Machine-learning estimates for possibly hypothetical materials:

When C<sub>8</sub>H<sub>5</sub>FO<sub>4</sub> (space group P2<sub>1</sub>/m) is calculated with ML-r2SCAN+rVV10, the elastic constant (C44) is 8 GPa.
When TiAg<sub>8</sub>Bi<sub>7</sub>TePt<sub>7</sub>S<sub>16</sub> (space group P3m1) is calculated with ML-r²SCAN, the elastic constant (C44) is 19 GPa.
When Ru<sub>2</sub>TaIn (space group I4/mmm) is calculated with ML-r²SCAN, the elastic constant (C44) is 127 GPa.
We ran ML-r²SCAN on HfNb4In (space group Cmmm) and found that its elastic constant (C44) is 63 GPa.
We ran ML-r²SCAN on Fe<sub>2</sub>ZrSn (space group P6<sub>3</sub>/mmc) and found that its elastic constant (C44) is 55 GPa.
When BaGeIn<sub>2</sub>Al (space group I4mm) is calculated with ML-r²SCAN, the elastic constant (C44) is 31 GPa.
When La6AgIn (space group P4/mmm) is calculated with ML-r²SCAN, the elastic constant (C44) is 20 GPa.
We ran ML-r²SCAN on InIrSi3 (space group I4mm) and found that its elastic constant (C44) is 47 GPa.
We ran ML-r²SCAN on SrLaPd<sub>6</sub> (space group P4/mmm) and found that its elastic constant (C44) is 43 GPa.
When La<sub>5</sub>RuSn<sub>2</sub> (space group Pbam) is calculated with ML-r²SCAN, the elastic constant (C44) is 27 GPa.
When CaPt3Cu2 (space group P6/mmm) is calculated with ML-r²SCAN, the elastic constant (C44) is 64 GPa.
We ran ML-r²SCAN on NiZnAl (space group Cmcm) and found that its elastic constant (C44) is 77 GPa.
We ran ML-r2SCAN+rVV10 on AgB<sub>5</sub>Se<sub>8</sub> (space group R3m) and found that its elastic constant (C44) is 22 GPa.
When SrCaInBAs<sub>2</sub> (space group Pmm2) is calculated with ML-r²SCAN, the elastic constant (C44) is 22 GPa.
We ran ML-r²SCAN on CaYPd<sub>4</sub>Zn<sub>2</sub> (space group P-6m2) and found that its elastic constant (C44) is 28 GPa.
When Sr<sub>2</sub>PdIn<sub>8</sub> (space group P4/mmm) is calculated with ML-r²SCAN, the elastic constant (C44) is 26 GPa.